formula  method  remark  average cation coordination number
amorphous Te66Nb24Mo10 oxide  ML-r2SCAN+rVV10  a learned potential made the glass  4.57
glassy BaO-MgO (molar ratio 71:29)  ML-r2SCAN+rVV10  a learned potential made the glass  5.38
amorphous Ta48Si22Hf18Mg12 oxide  ML-r2SCAN+rVV10  a learned potential made the glass  5.29
amorphous Co58Pd42 oxide  ML-r2SCAN+rVV10  a learned potential made the glass  4.84
glassy ZrO$_{2}$–La$_{2}$O$_{3}$ (83 mol% ZrO$_{2}$, 17 mol% La$_{2}$O$_{3}$)  ML-r2SCAN+rVV10  a learned potential made the glass  6.62
amorphous Mg82Sr18 oxynitride with 71% N  ML-r2SCAN+rVV10  a learned potential made the glass  4.59
amorphous In42Ge42W16 oxide  ML-r2SCAN+rVV10  a learned potential made the glass  5.05
glassy HfO$_{2}$–In$_{2}$O$_{3}$–P$_{2}$O$_{5}$–SiO$_{2}$ (49.3 mol% HfO$_{2}$, 17.3 mol% In$_{2}$O$_{3}$, 16 mol% P$_{2}$O$_{5}$, 17.3 mol% SiO$_{2}$)  ML-r2SCAN+rVV10  a learned potential made the glass  5.22
glassy SiO$_{2}$–La$_{2}$O$_{3}$–MgO–TiO$_{2}$ (53.7 mol% SiO$_{2}$, 22 mol% La$_{2}$O$_{3}$, 13.4 mol% MgO, 11 mol% TiO$_{2}$)  ML-r2SCAN+rVV10  a learned potential made the glass  5.42
glassy Si$_{0.86}$Ca$_{0.14}$O$_{1.17}$N$_{0.46}$  ML-r2SCAN+rVV10  a learned potential made the glass  4.26
glassy SnO$_{2}$–Ga$_{2}$O$_{3}$–MgO–In$_{2}$O$_{3}$ (72.7 mol% SnO$_{2}$, 18.2 mol% Ga$_{2}$O$_{3}$, 6.1 mol% MgO, 3 mol% In$_{2}$O$_{3}$)  ML-r2SCAN+rVV10  a learned potential made the glass  5.51
amorphous Ag63P29Al8 oxide  ML-r2SCAN+rVV10  a learned potential made the glass  4.87
glassy ZnO-In$_{2}$O$_{3}$-SnO$_{2}$ (30.1 mol% SnO$_{2}$ and 20.5 mol% In$_{2}$O$_{3}$, balance ZnO)  ML-r2SCAN+rVV10  a learned potential made the glass  5.16
glassy Ga$_{2}$O$_{3}$–Bi$_{2}$O$_{3}$–ZnO (30.7 mol% Ga$_{2}$O$_{3}$, 26.8 mol% Bi$_{2}$O$_{3}$, 42.5 mol% ZnO)  ML-r2SCAN+rVV10  a learned potential made the glass  4.52
glassy TeO$_{2}$-TiO$_{2}$ (molar ratio 63:37)  ML-r2SCAN+rVV10  a learned potential made the glass  4.53
amorphous Si75B19Al6 oxide  ML-r2SCAN+rVV10  a learned potential made the glass  3.80
glassy Al$_{2}$O$_{3}$–SiO$_{2}$–HfO$_{2}$ (58.7 mol% Al$_{2}$O$_{3}$, 22.2 mol% SiO$_{2}$, 19 mol% HfO$_{2}$)  ML-r2SCAN+rVV10  a learned potential made the glass  4.74
glassy In$_{2}$O$_{3}$-HfO$_{2}$ (molar ratio 83.5:16.5)  ML-r2SCAN+rVV10  a learned potential made the glass  5.69
glassy SiO$_{2}$-ZrO$_{2}$ (molar ratio 54:46)  ML-r2SCAN+rVV10  a learned potential made the glass  4.90
amorphous Al59Ga41 oxide  ML-r2SCAN+rVV10  a learned potential made the glass  4.59
glassy Al$_{2}$O$_{3}$–HfO$_{2}$–P$_{2}$O$_{5}$ (31.9 mol% Al$_{2}$O$_{3}$, 58.2 mol% HfO$_{2}$, 9.9 mol% P$_{2}$O$_{5}$)  ML-r2SCAN+rVV10  a learned potential made the glass  5.21
glassy Ta$_{2}$O$_{5}$–Al$_{2}$O$_{3}$–SiO$_{2}$ (50.9 mol% Ta$_{2}$O$_{5}$, 24.6 mol% Al$_{2}$O$_{3}$, 24.6 mol% SiO$_{2}$)  ML-r2SCAN+rVV10  a learned potential made the glass  4.98
glassy SnO$_{2}$–Al$_{2}$O$_{3}$–In$_{2}$O$_{3}$–ZnO (79.8 mol% SnO$_{2}$, 6.7 mol% Al$_{2}$O$_{3}$, 5.6 mol% In$_{2}$O$_{3}$, 7.9 mol% ZnO)  ML-r2SCAN+rVV10  a learned potential made the glass  5.66
glassy In$_{2}$O$_{3}$-doped Ga$_{2}$O$_{3}$ (3 mol% In$_{2}$O$_{3}$)  ML-r2SCAN+rVV10  a learned potential made the glass  4.65
glassy La$_{2}$O$_{3}$–HfO$_{2}$–BaO–B$_{2}$O$_{3}$ (22.8 mol% La$_{2}$O$_{3}$, 38 mol% HfO$_{2}$, 35.4 mol% BaO, 3.8 mol% B$_{2}$O$_{3}$)  ML-r2SCAN+rVV10  a learned potential made the glass  6.19
amorphous Al68Co19B13 oxide  ML-r2SCAN+rVV10  a learned potential made the glass  4.47
glassy SiO$_{2}$–Al$_{2}$O$_{3}$–P$_{2}$O$_{5}$ (59.2 mol% SiO$_{2}$, 25.4 mol% Al$_{2}$O$_{3}$, 15.5 mol% P$_{2}$O$_{5}$)  ML-r2SCAN+rVV10  a learned potential made the glass  4.07
amorphous W68Al32 oxide  ML-r2SCAN+rVV10  a learned potential made the glass  4.78
glassy Ga$_{2}$O$_{3}$–SnO$_{2}$–SiO$_{2}$ (29.9 mol% Ga$_{2}$O$_{3}$, 55.8 mol% SnO$_{2}$, 14.3 mol% SiO$_{2}$)  ML-r2SCAN+rVV10  a learned potential made the glass  5.12
amorphous Ti60In40 oxide  ML-r2SCAN+rVV10  a learned potential made the glass  5.70
glassy ZnO–Ga$_{2}$O$_{3}$–In$_{2}$O$_{3}$–SiO$_{2}$ (69.1 mol% ZnO, 18.5 mol% Ga$_{2}$O$_{3}$, 4.9 mol% In$_{2}$O$_{3}$, 7.4 mol% SiO$_{2}$)  ML-r2SCAN+rVV10  a learned potential made the glass  4.37
glassy Al$_{2}$O$_{3}$–SiO$_{2}$–B$_{2}$O$_{3}$ (31.2 mol% Al$_{2}$O$_{3}$, 61.1 mol% SiO$_{2}$, 7.6 mol% B$_{2}$O$_{3}$)  ML-r2SCAN+rVV10  a learned potential made the glass  4.04